Cu3Co3HfY8Se19 [P21]
functional: ML-r²SCAN+rVV10
estimated Eg: 0.52 eV

Ga4HgSb4Te [R3m], Mg_Ga defect
functional: ML-r²SCAN+rVV10 with HSE06 band edges
remark: further charges may be stable
(0/−1) charge transition level above the VBM: 0.01 eV

RbLiCr2As2O12 [C2]
functional: ML-r²SCAN+U
ΔEf: -1.71 eV atom⁻¹

BiS2(110) (C2/m) with an AlGaAs2(112) (P-4m2) [zincblende (110)] overlayer
functional: ML-r²SCAN+rVV10
remark: this method failed a lab check
work per unit area to separate the interface into two free surfaces: 1.03 J m⁻²